# Values estimated by a neural network for known or invented materials

a-Ti19.9Al12.3Zr3.8La2.3O46.3N15.4 was studied in ML-r2SCAN with HSE06's shift (remark: a learned potential made the glass; this method failed a lab check), where its predicted optical band gap Eg from the Tauc plot equals 3.48 eV. amorphous La68Ti21W8Nb3 oxide was studied in ML-r2SCAN with HSE06's shift (remark: a learned potential made the glass; this method failed a lab check), where its predicted optical band gap Eg from the Tauc plot equals 4.49 eV. Within ML-r2SCAN with HSE06's shift, amorphous Ga45Sn36Ag15Si4 oxide (remark: a learned potential made the glass; this method failed a lab check) is found to have a predicted optical band gap Eg from the Tauc plot of 2.50 eV. amorphous Zr67Si33 oxynitride with 18% N was studied in ML-r2SCAN with HSE06's shift (remark: a learned potential made the glass; this method failed a lab check), where its predicted optical band gap Eg from the Tauc plot equals 4.05 eV. Within ML-r2SCAN with HSE06's shift, a-Ta13.8Zr8.5Y6.6Sc3.9O67.2 (remark: a learned potential made the glass; this method failed a lab check) is found to have a predicted optical band gap Eg from the Tauc plot of 4.91 eV. a-Si23.2Mg7B6.6O63.2 was studied in ML-r2SCAN with HSE06's shift (remark: a learned potential made the glass; this method failed a lab check), where its predicted optical band gap Eg from the Tauc plot equals 6.88 eV. Within ML-r2SCAN with HSE06's shift, a-La19.8Zr12.1Hf4.8O63.4 (remark: a learned potential made the glass; this method failed a lab check) is found to have a predicted optical band gap Eg from the Tauc plot of 5.23 eV. Within ML-r2SCAN with HSE06's shift, amorphous Zr63Si37 oxide (remark: a learned potential made the glass; this method failed a lab check) is found to have a predicted optical band gap Eg from the Tauc plot of 5.39 eV. amorphous Hf73Al27 oxynitride with 35% N was studied in ML-r2SCAN with HSE06's shift (remark: a learned potential made the glass; this method failed a lab check), where its predicted optical band gap Eg from the Tauc plot equals 3.71 eV. Within ML-r2SCAN with HSE06's shift, amorphous Al62Si24Hf14 oxide (remark: a learned potential made the glass; this method failed a lab check) is found to have a predicted optical band gap Eg from the Tauc plot of 6.10 eV. Within ML-r2SCAN with HSE06's shift, a-GeSiTe (atomic ratio Ge:Si:Te = 18:56:26) (remark: a learned potential made the glass; this method failed a lab check) is found to have a predicted optical band gap Eg from the Tauc plot of 0.83 eV. a-Y15.5Ta13.5Si4.7O66.3 was studied in ML-r2SCAN with HSE06's shift (remark: a learned potential made the glass; this method failed a lab check), where its predicted optical band gap Eg from the Tauc plot equals 5.08 eV. Within ML-r2SCAN with HSE06's shift, a-Si20.6Ta7.9B4.3O67.3 (remark: a learned potential made the glass; this method failed a lab check) is found to have a predicted optical band gap Eg from the Tauc plot of 5.41 eV. amorphous Zr71Bi17Ti8Hf4 oxide was studied in ML-r2SCAN with HSE06's shift (remark: a learned potential made the glass; this method failed a lab check), where its predicted optical band gap Eg from the Tauc plot equals 4.16 eV. amorphous Ti60Zn25Nb15 oxide was studied in ML-r2SCAN with HSE06's shift (remark: a learned potential made the glass; this method failed a lab check), where its predicted optical band gap Eg from the Tauc plot equals 4.06 eV. Within ML-r2SCAN with HSE06's shift, a-Lu37.7B7.7O27.3N27.3 (remark: a learned potential made the glass; this method failed a lab check) is found to have a predicted optical band gap Eg from the Tauc plot of 3.28 eV. a-Hf27.4Al10.7O43.9N18 was studied in ML-r2SCAN with HSE06's shift (remark: a learned potential made the glass; this method failed a lab check), where its predicted optical band gap Eg from the Tauc plot equals 3.85 eV. Within ML-r2SCAN with HSE06's shift, a-Al26.8Na13.9Ti4O55.3 (remark: a learned potential made the glass; this method failed a lab check) is found to have a predicted optical band gap Eg from the Tauc plot of 4.77 eV. LaCoSb amorphous alloy (atomic ratio La:Co:Sb = 62:4:34) was studied in ML-r2SCAN with HSE06's shift (remark: a learned potential made the glass; this method failed a lab check), where its predicted optical band gap Eg from the Tauc plot equals 2.17 eV. Within ML-r2SCAN with HSE06's shift, a-Hf31.3Sr8.3O39.2N21.1 (remark: a learned potential made the glass; this method failed a lab check) is found to have a predicted optical band gap Eg from the Tauc plot of 3.55 eV. a-Ta16.8Mg13.7Hf4.6O64.9 was studied in ML-r2SCAN with HSE06's shift (remark: a learned potential made the glass; this method failed a lab check), where its predicted optical band gap Eg from the Tauc plot equals 4.95 eV. a-Si19.5La16.6O63.9 was studied in ML-r2SCAN with HSE06's shift (remark: a learned potential made the glass; this method failed a lab check), where its predicted optical band gap Eg from the Tauc plot equals 6.34 eV. Within ML-r2SCAN with HSE06's shift, amorphous Si66Ba21Ti13 oxide (remark: a learned potential made the glass; this method failed a lab check) is found to have a predicted optical band gap Eg from the Tauc plot of 4.62 eV. Within ML-r2SCAN with HSE06's shift, a-GeSbTeSe (atomic ratio Ge:Sb:Te:Se = 39:13:16:32) (remark: a learned potential made the glass; this method failed a lab check) is found to have a predicted optical band gap Eg from the Tauc plot of 0.60 eV.